Estimated by a model fitted to DFT

tetragonal Co2B(101)/hexagonal CuI(10-10) interface by ML-r2SCAN+rVV10 (remark: this method failed a lab check: work of separation) → interface separation energy 1.61 J/m²
cubic NdPt2(110)/cubic YPt2(110) interface by ML-r2SCAN+rVV10 → interface separation energy 3.91 J/m²
cubic SrSe(100)/cubic PbS(100) interface by ML-r2SCAN+rVV10 → interface separation energy 0.9 J/m²
I-42d CuBSe2(103) on I-42d CuAlS2(103) by ML-r2SCAN+rVV10 → interface separation energy 1.57 J/m²
Pm-3m PdCu3(111) on Pm-3m Na3OCl(110) by ML-r2SCAN+rVV10 (remark: this method failed a lab check: work of separation) → interface separation energy 0.72 J/m²
orthorhombic NiSi(001)/trigonal CaCd2As2(10-11) interface by ML-r2SCAN+rVV10 (remark: this method failed a lab check: work of separation) → interface separation energy 1.16 J/m²
cubic Nb(111)/hexagonal LaGa2(10-11) interface by ML-r2SCAN+rVV10 → interface separation energy 2.84 J/m²
rhombohedral RbLuO2(0001)/cubic Ge(111) interface by ML-r2SCAN+rVV10 → interface separation energy 0.42 J/m²
Fm-3m K2S(110) on Pnma GdAlO3(001) by ML-r2SCAN+rVV10 → interface separation energy 0.78 J/m²
P21/m TaSe3(001) on P-4m2 AlInAs2(112) [zincblende (110)] by ML-r2SCAN+rVV10 (remark: this method failed a lab check: work of separation) → interface separation energy 0.43 J/m²
hexagonal Nb3S4(10-10)/cubic MgPd(100) interface by ML-r2SCAN+rVV10 → interface separation energy 1.86 J/m²
P21/m TaSe3(10-1) on P4/mbm YB4(100) by ML-r2SCAN+rVV10 → interface separation energy 1.25 J/m²
film of V(110) on CeO2(111) by ML-r2SCAN+rVV10 (remark: this method failed a lab check: a work of adhesion's change between two substrates) → work of interfacial separation per unit area 3.47 J/m²
film of Zr(0001) on Mo-terminated Mo3Si(001) by ML-r2SCAN+rVV10 (remark: this method has passed no lab check, and failed one on pairs that react) → work of interfacial separation per unit area 4.1 J/m²
cubic CoGa(110)/cubic ThO2(111) interface by ML-r2SCAN+rVV10 (remark: this method failed a lab check: work of separation) → interface separation energy 0.81 J/m²
hexagonal Lu(0001)/monoclinic Co2Al9(101) interface by ML-r2SCAN+rVV10 → interface separation energy 3.36 J/m²
cubic Ca3SnO(110)/tetragonal CuInS2(101) interface by ML-r2SCAN+rVV10 → interface separation energy 1.74 J/m²
trigonal Co2AlSi2(11-20)/TiO2(110) [P42/mnm] interface by ML-r2SCAN+rVV10 (remark: this method failed a lab check: work of separation) → interface separation energy 1.34 J/m²
hexagonal MoS2(0001)/orthorhombic PbBr2(001) interface by ML-r2SCAN+rVV10 → interface separation energy 0.26 J/m²
cubic ZnGa2O4(110)/cubic LiBr(100) interface by ML-r2SCAN+rVV10 → interface separation energy 0.82 J/m²
hexagonal Re(10-10)/orthorhombic TiGe2(111) interface by ML-r2SCAN+rVV10 → interface separation energy 3.72 J/m²
hexagonal TaS2(0001)/cubic ThRh3(100) interface by ML-r2SCAN+rVV10 → interface separation energy 2.65 J/m²
cubic TbHg(100)/monoclinic ZnSiO3(110) interface by ML-r2SCAN+rVV10 (remark: this method failed a lab check: work of separation) → interface separation energy 2.42 J/m²
film of Tl(0001) on LiNbO3(11−20) by ML-r2SCAN+rVV10 (remark: this method failed a lab check: a work of adhesion's change between two substrates) → work of interfacial separation per unit area 0.41 J/m²
tetragonal YSi2(001)/orthorhombic Pd3Te2(010) interface by ML-r2SCAN+rVV10 → interface separation energy 2.62 J/m²
tetragonal Tb2O2Te(103)/trigonal BaMg2P2(0001) interface by ML-r2SCAN+rVV10 → interface separation energy 0.93 J/m²
cubic CdSe(110)/hexagonal BN(0001) interface by ML-r2SCAN+rVV10 → interface separation energy 0.24 J/m²
hexagonal Zr(10-11)/monoclinic CuAl(10-1) interface by ML-r2SCAN+rVV10 → interface separation energy 3.33 J/m²
orthorhombic FeSi2(110)/orthorhombic Cu2CdSiS4(010) interface by ML-r2SCAN+rVV10 → interface separation energy 1.23 J/m²
orthorhombic IrGe(101)/cubic Cu(100) interface by ML-r2SCAN+rVV10 → interface separation energy 3.01 J/m²
Pca21 PtGeSe(010) on Cmc21 Al4CO4(010) by ML-r2SCAN+rVV10 → interface separation energy 0.48 J/m²
tetragonal TiH2(101)/hexagonal TaB2(10-11) interface by ML-r2SCAN+rVV10 → interface separation energy 2.37 J/m²